The numbers that follow are not calculations or measurements: all are machine-learned estimates of what the specified method would give. Some random noise has been added.

We consider the Al_Si substitutional defect located at the Si(001)/Eu (bcc) boundary (remark: an idealized interface), for which the ML-predicted r2SCAN minimum segregation energy (interface minus semiconductor interior, at the most favourable site) is about -1.2 eV.
Going by ML-predicted r2SCAN, the segregation energy (negative when the best interface site is more stable than a site inside the semiconductor) for LaPd3 on Si(001) with Be on a host lattice site at the interface (remark: an idealized interface) should be -1.9 eV.
In the case of the Bi-on-Si substitution at the plane of contact between Pb and SiGe(110) (remark: an idealized interface), the segregation energy (final minus initial energy as the dopant leaves the semiconductor interior for the best interface site) from ML-predicted r2SCAN is -1.7 eV.
Note that the ML-predicted r2SCAN best-site segregation energy (interface minus semiconductor interior) for substitutional B at the boundary between Si(111) and a film of MoAl5 (remark: an idealized interface) is -0.3 eV.
The entry for Mg occupying one Si site at the interface of Si(111) with an overlayer of NbCr2 (remark: an idealized interface) records the ML-predicted r2SCAN dopant segregation energy (positive if the dopant prefers the semiconductor interior to every interface site) as -2.6 eV.
In this work, the interface segregation energy for In occupying one Si site at the plane of contact between Mg2La (relaxed from COD 2206344) and Si(111) (remark: an idealized interface) at the ML-predicted r2SCAN level is about -2.1 eV.
Within ML-predicted r2SCAN, the best-site segregation energy for a single H interstitial where Y5Sn3 meets Si(001) (remark: an idealized interface) comes to about -1.45 eV.
We consider interstitial C at the plane of contact between Y3Si5 and Ge(110) (remark: an idealized interface), for which the ML-predicted r2SCAN segregation energy is -3.71 eV.
System: interstitial N at the plane of contact between Y2In (relaxed from COD 1539401) and Si(001) (remark: an idealized interface); functional: ML-predicted r2SCAN; segregation energy (dopant energy at the best interface site minus that inside the semiconductor): -2.92 eV.
What does ML-predicted r2SCAN give for the interfacial segregation energy (energy at the preferred interface site, taking the semiconductor interior as zero) of the Sr/Si(110) heterointerface hosting substitutional P on the Si site (remark: an idealized interface)? -1.7 eV.
